Estimates, from a fitted model

Columns: ML-estimated melting point [kelvins]; ML-estimated bulk modulus [gigapascals]
CsCoBr₃ (cesium cobalt bromide), 807, 15.8
Ga-Fe compound GaFe₂, 1352, 142
K₂CeBr₅ (potassium cerium bromide), 893, 17.5
AgBi(AsSe₃)₂, 799, 35.6
iridium monoxide, 1739, 285
HoGaO3, 2112, 188
F₂, 78.0, 4.01
W-In compound WIn, 1736, 150
K2LaI5, 818, 13.7
Cd-Ba compound Cd₁₃Ba, 759, 46.4
SnC₂ (tin carbide), 1454, 170
RbAgSe (rubidium silver selenide), 1096, 28.1
GaPSeS₃, 957, 28.3
Rb₃BN₂, 894, 28.8
Ge₂Cu₂Te₇Sb₂, 767, 32.7
Cs0.7Rb1.3, 330, 2.29